ML estimates for known or invented materials.

When amorphous Hf51Cr28Al21 oxide is calculated with ML-r2SCAN+rVV10 (remark: a learned potential made the glass), the Young's modulus is 117 GPa.
We ran ML-DFT-r2SCAN on a WNi4/BeTe(001) Schottky junction and found that its interface energy is 1.3 J/m².